Neural-network predictions for known or invented materials (not first-principles results).

Within ML-r²SCAN, Sr₄ZrB₂N₆ in P1 (temp. 300 K) is found to have a phonon frequency at which cumulative κ_lat reaches 90% of the total of 156 1/cm.

Within ML-r²SCAN, Y₂Te₂S in Cmcm is found to have a frequency of the strongest IR mode of 237 1/cm.

Within ML-r2SCAN+rVV10, WSeS in P-3m1 is found to have a hole effective mass m_h* in the (001) plane of 0.75 m0.

Be2NbRh in P4/mmm was studied in ML-r²SCAN, where its elastic stiffness C66 equals 115.1 GPa.

Within ML-r²SCAN, SrFeB in P2₁3 is found to have an absorptive part ε_2 of the complex permittivity for 633 nm light of 13.4.

Y₂MnRu₃ in P4/mmm was studied in ML-r²SCAN, where its spin-orbit-corrected cohesive energy E_coh equals 5.13 eV per atom.

NiH2Br2 in C2/m was studied in ML-r2SCAN+U+rVV10 shifted to the HSE06 gap, where its optical birefringence (λ → ∞) equals 0.083.

Ti₂OI in P4/mmm was studied in ML-r²SCAN, where its Poisson's ratio equals 0.244.

Within ML-r2SCAN+U, MnSi₂O₆ in P4₂/mnm is found to have a largest frequency gap in the phonon band structure of 7 1/cm.

Sc₅Ga₃Fe₃Ni₃ in P-1 was studied in ML-r²SCAN, where its spin polarisation P(E_F) equals -11 %.

a (100)-oriented scandium mononitride surface in Fm-3m was studied in ML-r2SCAN+rVV10, where its half the trace of the surface stress tensor (tensile positive) equals 3.01 N/m.

rhenium trioxide fluoride in Pca2₁ was studied in ML-HSE06, where its estimated minimum direct energy gap equals 4.83 eV.

Within ML-r2SCAN+rVV10, Ba2ZnThS5 in Imm2 is found to have a highest zone-centre LO frequency of 371 1/cm.

Within ML-r2SCAN+rVV10 and r2SCAN, CsHoS₂ in R-3m is found to have an electron polaron mass of 0.68 m0.

NaCu2Se2S2 in Cccm was studied in ML-r²SCAN, where its high-frequency edge of the phonon DOS equals 381 1/cm.

Y15Lu2HfAs2P14 in P1 was studied in ML-r²SCAN, where its interband imaginary permittivity ε″ at 0.75 eV equals 4.17.

Within ML-r²SCAN, Rh₂AuSi₂ in P4/mbm is found to have a DOS at E_F of 0.299 per eV per atom.

Mg₂Fe₂Pd₂BiIn in P4mm was studied in ML-r²SCAN, where its magnetization equals 0.008 T.

Fe2ScIrO6 in P-3m1 was studied in ML-r²SCAN, where its modulus of hydrostatic compression equals 204 GPa.

Within ML-r2SCAN + SOC, Fr₂NaInF₆ in Fm-3m is found to have a conduction band spin splitting parameter α_c of 0.0000 eV Å.

Within ML-r²SCAN, Ba4V2O9 in P63/m is found to have an effective mass of holes in the c direction of 7.7 m0.

Ni₇Al₃ in C2/m was studied in ML-r²SCAN, where its reflectance at a wavelength of 450 nm equals 54.7 %.

Within ML-r2SCAN+U, LiMn₂BiB₂O₇ in P-1 is found to have an estimated minimum direct energy gap of 2.83 eV.

Zr2Ni3PtSi4 in P-4m2 was studied in ML-r²SCAN (remark: probably metallic, and in good metals electrons carry most of the heat), where its minimum phonon thermal conductivity equals 1.18 W/m·K.